Calculated results with some random noise added

compound; space group; system; theory; (+1/0) level measured from the valence band maximum [eV]
monoclinic HfO2; P21/c; nearest-neighbour pair of Y substituting for Hf and F on the O sublattice; approximate HSE06; 0.32